Rough figures, taken from calculations and perturbed at random.

For the CBO (AlP0.9375Sb0.0625 − Al0.0625Ga0.9375P) of Al0.0625Ga0.9375P/AlP0.9375Sb0.0625 on GaP(001), approximate HSE06 + spin-orbit coupling yields about -0.9 eV.
What does approximate dielectric-dependent hybrid + spin-orbit coupling give for the CBO (BaHf0.75Sn0.25O3 − SrSnO3) of SrSnO3/BaHf0.75Sn0.25O3 on SrSnO3(001) (remark: this method failed a lab check: barrier for electrons)? about 2.13 eV.
Next is the CaTi0.75Ge0.25O3–SrSn0.5Ti0.5O3 heterointerface on a (001) SrTiO3 substrate (remark: this method failed a lab check: barrier for electrons), where approximate dielectric-dependent hybrid + spin-orbit coupling puts the CBO (SrSn0.5Ti0.5O3 − CaTi0.75Ge0.25O3) at about 1.12 eV.
The CBO (ZnS0.4375Te0.5625 − In0.75Al0.25P) that approximate HSE06 + spin-orbit coupling assigns to the InAlP (75% In)–ZnSTe (56.25% Te) heterointerface on a (110) InP substrate (remark: this method failed a lab check: barrier for electrons) is 0.35 eV.
Checked the approximate HSE06 + spin-orbit coupling CBO (In0.4375Al0.5625P − In0.0625Al0.5Ga0.4375As) for In0.0625Al0.5Ga0.4375As/In0.4375Al0.5625P on GaAs(110) and got about -0.30 eV.
For AlAs/GaAs on Al0.5625Ga0.4375As(001), the CBO (GaAs − AlAs) at the approximate HSE06 + spin-orbit coupling level of theory is about 0.0 eV.
The entry for the AlP–AlGaP (25% Al) heterointerface on a (001) GaP0.875Sb0.125 substrate records the approximate HSE06 + spin-orbit coupling CBO (Al0.25Ga0.75P − AlP) as 0.2 eV.
For the AlPSb (37.5% Sb)–InAlP (62.5% In) heterointerface on a (001) In0.125Al0.875As substrate, the approximate HSE06 + spin-orbit coupling CBO (In0.625Al0.375P − AlP0.625Sb0.375) is 0.2 eV.
The approximate dielectric-dependent hybrid + spin-orbit coupling result for the CBO (β-Ga2O3 − β-Al0.75Ga1.25O3) of the β-(Al0.375Ga0.625)2O3–β-Ga2O3 heterointerface on a (010) β-Ga2O3 substrate is about -0.75 eV.
Entry for In0.625Al0.375P/In0.6875Ga0.3125P on In0.6875Ga0.3125P(110): approximate HSE06 + spin-orbit coupling CBO (In0.6875Ga0.3125P − In0.625Al0.375P) = about -0.58 eV.
Going by approximate HSE06 + spin-orbit coupling, the CBO (In0.625Al0.375As0.125P0.875 − GaAs0.4375P0.5625) for the GaAsP (56.25% P)–In0.625Al0.375As0.125P0.875 heterointerface on a (001) GaAs substrate should be about -0.02 eV.
Within approximate HSE06 + spin-orbit coupling, the CBO (MgS0.3125Te0.6875 − CdSe0.8125Te0.1875) for the CdSeTe (18.75% Te)–MgSTe (68.75% Te) heterointerface on a (001) CdSe0.8125Te0.1875 substrate comes to 1.42 eV.
The CBO (GaP0.9375Sb0.0625 − Zn0.9375Mg0.0625S) that approximate HSE06 + spin-orbit coupling assigns to the ZnMgS (93.75% Zn)–GaPSb (6.25% Sb) heterointerface on a (110) Zn0.9375Mg0.0625S substrate (remark: this method failed a lab check: barrier for electrons) is about -0.11 eV.
The CBO (In0.1875Al0.125Ga0.6875P − Al0.5625Ga0.4375As0.75P0.25) for Al0.5625Ga0.4375As0.75P0.25/In0.1875Al0.125Ga0.6875P on GaAs(110), according to approximate HSE06 + spin-orbit coupling, is about -0.16 eV.
Applied to the AlSb–In0.5Al0.5P0.4375Sb0.5625 heterointerface on a (001) GaSb substrate, approximate HSE06 + spin-orbit coupling gives the CBO (In0.5Al0.5P0.4375Sb0.5625 − AlSb) as about -0.1 eV.
With approximate HSE06 + spin-orbit coupling, the CBO (Hg0.6875Mg0.3125S0.25Se0.75 − CdS0.5625Se0.4375) for the CdSSe (43.75% Se)–Hg0.6875Mg0.3125S0.25Se0.75 heterointerface on a (001) InP substrate is about -0.64 eV.
Q: What is the approximate HSE06 + spin-orbit coupling CBO (In0.75Al0.25As0.25P0.75 − In0.6875Ga0.3125P) for the InGaP (68.75% In)–In0.75Al0.25As0.25P0.75 heterointerface on a (001) GaAs substrate? A: about 0.09 eV.
